These calculated values have been blurred a little, so none is exact

[approximate HSE06] α-Al2O3, C on O's site next to Zr on Al's site: pair binding energy (C_O(0) + Zr_Al(+1) → C_O–Zr_Al(+1)) = 0.34 eV
[approximate HSE06] cubic CdTe, H_i-H_i complex: neutral binding energy = 2.84 eV
[approximate HSE06] InGaZnO4 (P2/m), complex of substitutional silicon on the gallium sublattice and interstitial oxygen, an ordered alloy: pair binding energy at total charge +2 = -0.15 eV
[approximate HSE06] cubic BN, vacancy of B next to a vacancy of N (remark: v_B(-3) may not be converged; v_N can rearrange into a lower defect): binding energy (positive if they attract) (v_B(-3) + v_N(+1) → v_B–v_N(-2)) = 3.82 eV
[approximate HSE06] HfZrO4 (Pc), complex of N on the O site and Si at a Hf site, an ordered alloy: binding energy, neutral complex from neutral partners = 0.3 eV
[approximate HSE06] wurtzite GaN (P63mc), Ca at a Ga site next to Mn at a Ga site: binding energy of the neutral pair = 0.98 eV
[approximate HSE06] diamond, first-neighbour pair formed by substitutional Sn on the C site and one N atom in place of a host C atom: binding energy of the complex formed via N_C(0) + Sn_C(0) → N_C–Sn_C(0) = 1.76 eV
[approximate HSE06] quartz (SiO2) (P3221), Si monovacancy next to the Sn_Si substitutional defect (remark: Sn_Si–v_Si(-1) can rearrange into a lower defect; Sn_Si–v_Si can rearrange into a lower defect): stabilization energy of the pair in Sn_Si(0) + v_Si(-1) → Sn_Si–v_Si(-1) = 2.74 eV